Ti5As3N (space group P63/mcm), neutral vacancy on the nitrogen sublattice, in the nitrogen-rich limit
functional: ML-r²SCAN
defect formation enthalpy ΔHf: 2.54 eV

amorphous hafnium zinc oxynitride (Hf0.89Zn0.11O1.519N0.247)
functional: ML-r²SCAN
remark: a learned potential made the glass
static relative permittivity: 20.7

MgFeB14 (space group Imma), (101) surface, from the bulk band edges
functional: ML-HSE
E_vac − E_VBM: 5.39 eV

Co6Ga5 (space group C2/m), neutral vacancy on the cobalt sublattice, in the cobalt-rich limit
functional: ML-r²SCAN
defect formation enthalpy ΔHf: 0.43 eV

Ce2Zr3C5O20 (space group P-3m1)
functional: ML-r2SCAN+rVV10
incompressibility: 104 GPa

Tm2Sn3O3N4 (space group P-421m), (102)-oriented surface
functional: ML-r²SCAN
surface energy γ: 1.56 J m⁻²

MnFe14Si (space group Cmmm)
functional: ML-r²SCAN
bare plasma frequency ωpl: 4.24 eV

Zn3Mo on amorphous ZrO2
functional: ML-r²SCAN
remark: a learned potential made the glass; this method failed a lab check
EWF: 3.91 eV

SrMgNF (space group P4/nmm), at 300 K
functional: ML-r²SCAN
isotopically pure κph: 6.3 W/(m K)

La3AsTe3 (space group P21/m)
functional: ML-r²SCAN
ion-clamped dielectric constant (r²SCAN): 9.7

TaW3 (space group Fm-3m)
functional: ML-r²SCAN
incompressibility: 291 GPa

Si (001)/Nb3In interface
functional: ML-r²SCAN
interfacial energy γ: 0.27 J m⁻²

BiI3 (space group P-31m), zinc interstitial
functional: ML-r2SCAN+rVV10 with HSE06 band edges
remark: further charges may be stable
(0/1-) CTL above the VBM: 2.39 eV

Li6Ba2Al (space group C2/m), (010)-oriented surface
functional: ML-r2SCAN+rVV10
surface energy γ: 0.49 J m⁻²

YSc3Se6 (space group P21/m), Ga on Sc's site
functional: ML-r2SCAN with HSE06 band edges
remark: further charges may be stable
(0/1-) CTL above the VBM: 1.22 eV

Bi2SnTe4 (space group R-3m), (10-17)-oriented surface, from the bulk band edges
functional: ML-HSE
E_vac − E_VBM: 4.82 eV

Sc3HgTe (space group Pnma)
functional: ML-r²SCAN
intrinsic resistivity at 300 K: 107 μΩ cm

Cs3TaSe4 (space group Pnma)
functional: ML-r2SCAN+rVV10
remark: without LO-TO splitting
ω_max(Γ): 293 cm⁻¹

Na2GaAlS4 (space group I-4), (102) surface, from the bulk band edges
functional: ML-HSE
E_vac − E_VBM: 6.71 eV

GaPb on amorphous HfO2
functional: ML-r²SCAN
remark: a learned potential made the glass
ideal work of separation with unrelaxed surfaces: 0.35 J m⁻²

RaHfF6 (space group Cmme), radium self-interstitial, in the growth regime where the defect forms most readily
functional: ML-r2SCAN with HSE06 band edges
remark: further charges may be stable
formation energy with the Fermi level at midgap: 0.45 eV

In4Rh3Cu9 (space group Pm-3n), (221)-oriented surface
functional: ML-r²SCAN
surface energy γ: 1.40 J m⁻²

Sr2CaAl2P4 (space group C2/m), Na on Sr's site
functional: ML-HSE
remark: further charges may be stable
(0/1-) CTL above the VBM: 0.05 eV

K2TiPoS2 (space group P21), at a temperature of 300 K
functional: ML-r2SCAN+rVV10
isotopically pure κph: 0.76 W/(m K)

PbSe (space group Fm-3m), mercury substitutional on lead
functional: ML-r2SCAN+rVV10 with HSE06 band edges
remark: further charges may be stable
(0/1-) CTL above the VBM: 0.12 eV

junction between AlAs and In0.1875Ga0.8125As0.25P0.75, coherently strained to (001)-oriented GaSb
functional: ML-HSE06 + SOC
remark: this method failed a lab check
band offset CBM(In0.1875Ga0.8125As0.25P0.75) − CBM(AlAs): -0.30 eV

CdBeO2 (space group Pmc21), (210) surface, from the bulk band edges
functional: ML-HSE
E_vac − E_VBM: 6.57 eV

HfN on Ge(111)
functional: ML-r2SCAN with HSE06 band edges
remark: this method failed a lab check
Schottky barrier to the conduction band: 0.62 eV

amorphous Si82Co10Al8 oxide
functional: ML-r2SCAN+rVV10
remark: a learned potential made the glass
mass density ρm: 2.41 g cm⁻³

amorphous tungsten bismuth lutetium oxynitride (W0.68Bi0.23Lu0.09O1.394N0.751)
functional: ML-r2SCAN with HSE06's shift
remark: a learned potential made the glass; this method failed a lab check
predicted Tauc-plot optical bandgap: 3.11 eV

Hg2As3P (space group Pm)
functional: ML-r²SCAN
predicted VBM–CBM gap: 0.00 eV

amorphous As oxynitride with 39% N
functional: an ML model of a learned potential
ρ_mass: 3.96 g cm⁻³